Values estimated by a neural network for known or invented materials (not calculations).

Nb$_2$O$_5$ in C2/c, vanadium substituting for niobium, at the allowed chemical potentials that minimize its formation energy
functional: ML-r2SCAN with HSE06 band edges
remark: further charges may be stable
midgap formation energy: 0.37 eV